Machine-learning estimates (not calculations).

1. Nb₅Ge₃B (Pnma): ML-PBEsol electrical resistivity at 300 K 51 μΩ·cm
2. PdAg₂Au (I4/mmm): ML-r2SCAN electrical resistivity at 300 K 2.66 μΩ·cm
3. CaNi2Si (R-3m): ML-r2SCAN electrical resistivity at 300 K 9.5 μΩ·cm
4. CaLu₇Ti₇Ga₇Au (Pnma): ML-r2SCAN electrical resistivity at 300 K 161 μΩ·cm
5. MgZrPtAu (F4̄3m): ML-r2SCAN electrical resistivity at 300 K 30.5 μΩ·cm
6. Li6Pd5As (P2/m): ML-r2SCAN electrical resistivity at 300 K 11.1 μΩ·cm
7. RbC8 (Fddd): ML-r2SCAN electrical resistivity at 300 K 9.1 μΩ·cm
8. LaZnSn₂ (Imma): ML-PBEsol + spin-orbit coupling electrical resistivity at 300 K 42.5 μΩ·cm
9. Sb3ZnO (Cmcm): ML-r2SCAN electrical resistivity at 300 K 58 μΩ·cm
10. TiGe (Pnma): ML-PBEsol + spin-orbit coupling electrical resistivity at 300 K 32.0 μΩ·cm
11. Zr₆Ge (R3̄): ML-PBEsol electrical resistivity at 300 K 122 μΩ·cm
12. CdSb₂ (P3̄m1): ML-PBEsol + spin-orbit coupling electrical resistivity at 300 K 24.5 μΩ·cm
13. TiGa5W2 (Cc): ML-r2SCAN electrical resistivity at 300 K 41.3 μΩ·cm
14. Hf₂PtGe₂ (P6̄2m): ML-r2SCAN electrical resistivity at 300 K 87 μΩ·cm
15. MnCoRhZn (F4̄3m): ML-r2SCAN electrical resistivity at 300 K 24.3 μΩ·cm
16. Fe₃Pd₄Au (P3̄): ML-r2SCAN electrical resistivity at 300 K 7.1 μΩ·cm
17. Mg₂Sc₃MnIn (Pm3̄m): ML-r2SCAN electrical resistivity at 300 K 50 μΩ·cm
18. CoRhPd (Cmcm): ML-r2SCAN electrical resistivity at 300 K 7.7 μΩ·cm
19. Cs₃Ir₂ (P4₂/mnm): ML-r2SCAN electrical resistivity at 300 K 70 μΩ·cm
20. GaPt₃Sb₈ (P2/m): ML-r2SCAN electrical resistivity at 300 K 28.0 μΩ·cm
21. Ga₅Ge₂ (Cmmm): ML-r2SCAN electrical resistivity at 300 K 15.2 μΩ·cm
22. ZrSnTe₄ (P2/m): ML-r2SCAN electrical resistivity at 300 K 102 μΩ·cm
23. La₆Au₂S (P2₁/c): ML-r2SCAN electrical resistivity at 300 K 275 μΩ·cm
24. Cu₃Te₂Se (Imm2): ML-r2SCAN electrical resistivity at 300 K 34.4 μΩ·cm